compound; symmetry; case; method; remark; result
Cu3PSe2S2; C2; (011) surface; ML-DFT-r2SCAN; -; E_vac − E_VBM 5.07 eV
BaPd2InZn; P4/nmm, tetragonal; -; ML-DFT-r2SCAN; -; predicted energy band gap 0.00 eV
two-layer BiSbTe3; -; -; ML-r2SCAN+rVV10; this method failed a lab check; W_sep 0.308 J m⁻²
Re(0001) on LiYF4(112) (scheelite structure); -; -; ML-r2SCAN+rVV10 with HSE06 band edges; -; φBn 4.15 eV
In0.63Zn0.27W0.1O1.515 glass; -; -; ML-r2SCAN with HSE06's shift; "a learned potential made the glass; this method failed a lab check"; predicted optical band gap Eg from the Tauc plot 2.68 eV
Er2RhIn; Amm2, orthorhombic; -; ML-DFT-r2SCAN; -; ΔHf -0.73 eV per atom
BaCaFeF7; P21/c, monoclinic; (11-1) surface, from the bulk band edges; ML-r2SCAN+U; -; E_vac − E_VBM 8.22 eV
HfTe2/1L PtSe2 contact; -; -; ML-r2SCAN+rVV10; -; unrelaxed W_sep 0.25 J m⁻²
Au(001) in contact with B-terminated ScB2(11−21); -; -; ML-r2SCAN+rVV10; this method failed a lab check; ideal work of separation 2.99 J m⁻²
Na5RhTi2Se8; C2/m; -; ML-r2SCAN+rVV10; -; ΔHf -1.21 eV per atom
Fr4MnAgAs2; C2/m, monoclinic; -; ML-r2SCAN+rVV10; -; electron effective mass 0.36 m₀
Sn(101)/1L α-In2Se3 (tetrahedral In down) contact; -; -; ML-r2SCAN+rVV10; -; unrelaxed W_sep 0.28 J m⁻²